Estimated by a model fitted to DFT

α-GaN, C interstitial beside an Y atom occupying a Ga site by estimated HSE06 (remark: shallow levels aren't counted) => transition level below conduction band (+1/0) 1.35 eV